# Surrogate-model predictions for possibly hypothetical materials (not calculations)

At the ML-DFT-r2SCAN level, MgMn2Ni in No. 40 shows an interband ε2 (5 eV) of 6.2.

At the ML-DFT-r2SCAN level, Cs2K2SeO5 in P42/mnm shows a predicted least direct gap with spin-orbit coupling of 2.6 eV.